Machine-learning estimates, not calculations

film of ThRh3(100) on LuMg(100)
functional: estimated r²SCAN+rVV10
work of separation: 4.89 J/m²

film of AlP(110) on GeSb2Te4(0001)
functional: estimated r²SCAN+rVV10
work of separation: 0.29 J/m²

film of MgTiO3(01-12) on ferroelectric orthorhombic HfO2(110)
functional: estimated r²SCAN+rVV10
work of separation: 2.21 J/m²

film of AuSn(0001) on BAs(111)B
functional: estimated r²SCAN+rVV10
remark: this method failed a lab check: work of separation
work of separation: 1.36 J/m²